Estimates from a network trained on simulations for known or invented materials (not first-principles results)

## Si0.21875Ge0.65625Sn0.125–Si1−xGex (x = 0.21875) heterointerface, (001) orientation, at the in-plane lattice constant of Si0.28125Ge0.71875
ML-HSE06 + SOC results
remark: this method failed a lab check
CBM of the second layer relative to the first layer: -0.49 eV

## Si1−xGex (x = 0.21875)–Si1−xGex (x = 0.3125) heterointerface, (001) orientation, at the in-plane lattice constant of Si
ML-HSE06 + SOC results
remark: this method failed a lab check
CBM of the second layer relative to the first layer: 0.03 eV

## ZnSe–In0.125Ga0.875As0.375P0.625 heterointerface, (110) orientation, at the in-plane lattice constant of GaAs
ML-HSE06 + SOC results
remark: this method failed a lab check
CBM of the second layer relative to the first layer: 0.06 eV

## Hg0.1875Cd0.8125S/In0.9375Ga0.0625P on InP(001)
ML-HSE06 + SOC results
remark: this method failed a lab check
CBM of the second layer relative to the first layer: 0.38 eV

## Sn–Si0.0625Ge0.875Sn0.0625 heterointerface, (110) orientation, at the in-plane lattice constant of GaAs
ML-HSE06 + SOC results
remark: this method failed a lab check
CBM of the second layer relative to the first layer: 0.16 eV

## InAs–In0.6875Al0.1875Ga0.125As heterointerface, (001) orientation, at the in-plane lattice constant of In0.125Al0.875As
ML-HSE06 + SOC results
remark: this method failed a lab check
CBM of the second layer relative to the first layer: 0.31 eV

## Ge1−xSnx (x = 0.125)–Si0.65625Ge0.21875Sn0.125 heterointerface, (001) orientation, at the in-plane lattice constant of AlAs0.5Sb0.5
ML-HSE06 + SOC results
remark: this method failed a lab check
CBM of the second layer relative to the first layer: 0.00 eV

## InxGa1−xAs (x = 0.5)–In0.0625Al0.625Ga0.3125As0.4375Sb0.5625 heterointerface, (001) orientation, at the in-plane lattice constant of In0.875Al0.125As
ML-HSE06 + SOC results
remark: this method failed a lab check
CBM of the second layer relative to the first layer: 1.04 eV